{"compound": "Na3YI2Br4", "space_group": "P21/c, monoclinic", "method": "ML-r²SCAN, quasi-harmonic to first order", "mean linear thermal expansion coefficient at 300 K from r2SCAN [×10⁻⁶ K⁻¹]": 32.3}
{"compound": "Ba3P2O2S6", "space_group": "P-3m1, trigonal", "method": "ML-r2SCAN", "mh [m0]": 0.94}